# Approximate values from a learned model

We ran ML-r²SCAN+rVV10 on C₂H₆PONSCl₂ (#2) and found that its mh is 7 m_e.